RbV2Cd3InO10 (space group No. 63) was studied in ML-HSE06 hybrid DFT, where its estimated band gap equals 4.20 eV.
Within ML-r2SCAN meta-GGA, Cu with Cr in solid solution (850 K) is found to have a free energy of segregation to grain boundaries of -0.30 eV.
Within ML-r2SCAN meta-GGA, the c-BN(110)–TiSb2 interface is found to have an interface energy of 3.33 J/m².
sodium hydroxide (space group No. 11) was studied in ML-HSE06 hybrid DFT, where its electronic permittivity equals 2.21.
Within ML-HSE06 hybrid DFT, La2Mo6S9 (space group No. 2) is found to have an estimated band gap of 1.51 eV.
a-Y0.9Hf0.1O1.55/SiGe was studied in ML-r2SCAN with hybrid band edges (remark: a learned potential made the glass; this method failed a lab check), where its electron barrier equals 1.96 eV.
amorphous Sb19Ge25Te46S10 was studied in ML-r2SCAN+D3 (remark: a learned potential made the glass), where its estimated gap without tail states equals 1.05 eV.
a-B2Si2O7/GaN was studied in ML-r2SCAN with hybrid band edges (remark: a learned potential made the glass; this method failed a lab check), where its electron barrier equals 4.48 eV.
Within ML-r2SCAN+rVV10 with HSE06 band edges, the Ni(111)/ML SnS contact (remark: this method failed a lab check) is found to have an electron barrier of 0.77 eV.
HfGe7O16 (space group No. 3) was studied in ML-HSE06 hybrid DFT, where its formation energy equals -1.90 eV/atom.
Within ML-r2SCAN meta-GGA, a (001)-oriented PdReSi4 surface (space group No. 65) is found to have a work function of 4.60 eV.
Sn2TaO6 (space group No. 5) was studied in ML-r2SCAN meta-GGA, where its electron effective mass equals 1.12 m_e.
Within ML-r2SCAN meta-GGA, GdDy3Ni4 (space group Pm) is found to have a plasma frequency of 3.29 eV.
Within ML-r2SCAN+rVV10, Ir(001) on NiSi(111) (MnP structure) (remark: this method failed a lab check) is found to have a work of separation of 4.88 J/m².
K3Pb2USe6 (space group No. 12) was studied in ML-r2SCAN+rVV10, where its hole mass equals 1.43 m_e.
Within ML-r2SCAN meta-GGA, Sr3Hf2Ti4N10 (space group P42212) is found to have an electronic permittivity by r2SCAN of 8.3.